Estimates, from a fitted model

Slide 4: Y3In2 at a glance
ML-estimated formation enthalpy: -0.58 eV/atom

Slide 4: Pr0.9Eu0.1ZnAsO at a glance
ML-estimated fundamental band gap: 1.57 eV

Slide 4: NbNS at a glance
ML-estimated hardness: 12.8 GPa

Slide 4: BAsS4 at a glance
ML-estimated fundamental band gap: 2.62 eV

Slide 4: CuCl1.98F0.02 at a glance
ML-estimated fundamental band gap: 2.23 eV

Slide 4: ZrS0.97O0.03Se at a glance
ML-estimated fundamental band gap: 1.79 eV

Slide 4: V2SnO7 at a glance
ML-estimated incompressibility: 44 gigapascals

Slide 4: Zn0.96Cu0.03Ba0.0025Pb0.0075CO3 at a glance
ML-estimated incompressibility: 130 gigapascals

Slide 4: V4Fe2N13 at a glance
ML-estimated formation enthalpy: -0.25 eV/atom

Slide 4: BaCl1.5F0.5 at a glance
ML-estimated fundamental band gap: 7.08 eV

Slide 4: orthorhombic CrSeBr [No. 59] at a glance
ML-estimated fundamental band gap: 1.28 eV

Slide 4: Cs3Fe2I9 at a glance
ML-estimated direct gap: 2.34 eV